Surrogate-model predictions

compound, method, remark, interface separation energy [J m-2]
RbLaS2 (0001) on top of Ga4GeO8 (001), ML-r²SCAN+rVV10, -, 0.37
Pt (110) on top of HfIr3 (100), ML-r²SCAN+rVV10, -, 5.46
TiN (100) on top of NdGa2 (10-12), ML-r²SCAN+rVV10, -, 1.56
Cu (111) on top of LaZn (100), ML-r²SCAN+rVV10, -, 2.72
TaN (11-20) (P-62m) on top of PrMg2 (110), ML-r²SCAN+rVV10, -, 2.8
PtSn (10-11) on top of V3B4 (001), ML-r²SCAN+rVV10, -, 3.87
InP (110) on top of InSb (110), ML-r²SCAN+rVV10, -, 0.65
Ta2C (01-11) on top of Pd (100), ML-r²SCAN+rVV10, -, 4.37
LaMg2 (100) on top of BiOI (001), ML-r²SCAN+rVV10, this method failed a lab check: work of separation, 0.62
LaRh2 (110) on top of trigonal SiO2 (10-10), ML-r²SCAN+rVV10, this method failed a lab check: work of separation, 2.82
CuCl (110) on top of V2MoO8 (010), ML-r²SCAN+rVV10, -, 0.82
In (110) on top of Mo3Al2C (110), ML-r²SCAN+rVV10, -, 2.35